{"compound": "Cu5Sn", "space_group": "C2", "method": "ML-r²SCAN", "interband contribution to ε2 at 1.5 eV": 15.1}
{"compound": "W3Cu3Au2", "space_group": "Pmmm", "method": "ML-r²SCAN", "interband contribution to ε2 at 1.5 eV": 34.2}
{"compound": "AgCr4Dy", "space_group": "F-43m", "method": "ML-r²SCAN", "interband contribution to ε2 at 1.5 eV": 25.4}
{"compound": "Al3Ni2Sr2", "space_group": "C2/m", "method": "ML-r²SCAN", "interband contribution to ε2 at 1.5 eV": 15.3}
{"compound": "PtMgLaGe2", "space_group": "I-4m2", "method": "ML-r²SCAN", "interband contribution to ε2 at 1.5 eV": 20.8}
{"compound": "Sn4Cu3Al5Y5", "space_group": "P63mc", "method": "ML-r²SCAN", "interband contribution to ε2 at 1.5 eV": 28.1}
{"compound": "Zn4Ag2Au2Ba3", "space_group": "P-3m1", "method": "ML-r²SCAN", "interband contribution to ε2 at 1.5 eV": 20.0}
{"compound": "Mn6Ta5Zr", "space_group": "Cmmm", "method": "ML-r²SCAN", "interband contribution to ε2 at 1.5 eV": 20.0}
{"compound": "CuNi3Al2", "space_group": "Pnma", "method": "ML-r²SCAN", "interband contribution to ε2 at 1.5 eV": 21.9}
{"compound": "Sn3Ni4Mg", "space_group": "I4/mmm", "method": "ML-r²SCAN", "interband contribution to ε2 at 1.5 eV": 13.9}
{"compound": "Mg2Zn5Ga16Ag5", "space_group": "Amm2", "method": "ML-r²SCAN", "interband contribution to ε2 at 1.5 eV": 45.8}
{"compound": "Ir3Cu9La6Li2", "space_group": "Amm2", "method": "ML-r²SCAN", "interband contribution to ε2 at 1.5 eV": 23.9}
{"compound": "La3Pt2Al9", "space_group": "Immm", "method": "ML-r²SCAN", "interband contribution to ε2 at 1.5 eV": 28.6}
{"compound": "CuPd14Nb", "space_group": "P4/mmm", "method": "ML-r²SCAN", "interband contribution to ε2 at 1.5 eV": 37.8}
{"compound": "GaAu3Pr", "space_group": "C2/m", "method": "ML-r²SCAN", "interband contribution to ε2 at 1.5 eV": 27.4}
{"compound": "Al5Ag5Ba2", "space_group": "Amm2", "method": "ML-r²SCAN", "interband contribution to ε2 at 1.5 eV": 26.6}
{"compound": "In2Ag2Mg2Ca", "space_group": "R-3m", "method": "ML-r²SCAN", "interband contribution to ε2 at 1.5 eV": 14.7}
{"compound": "AuAs2", "space_group": "Pnnm", "method": "ML-r²SCAN", "interband contribution to ε2 at 1.5 eV": 21.4}
{"compound": "Sr3Ga4Zn4", "space_group": "Immm", "method": "ML-r²SCAN", "interband contribution to ε2 at 1.5 eV": 18.5}
{"compound": "AuAgSr2", "space_group": "Pmc21", "method": "ML-r²SCAN", "interband contribution to ε2 at 1.5 eV": 14.4}
{"compound": "In3Co2La7", "space_group": "Cmmm", "method": "ML-r²SCAN", "interband contribution to ε2 at 1.5 eV": 24.7}
{"compound": "NaLa2CaO", "space_group": "P4/mmm", "method": "ML-r2SCAN+rVV10", "interband contribution to ε2 at 1.5 eV": 15.0}
{"compound": "Sc2Nb2VIn", "space_group": "P4/mmm", "method": "ML-r²SCAN", "interband contribution to ε2 at 1.5 eV": 28.6}
{"compound": "Sr6AsN", "space_group": "C2/m", "method": "ML-r2SCAN+rVV10", "interband contribution to ε2 at 1.5 eV": 5.48}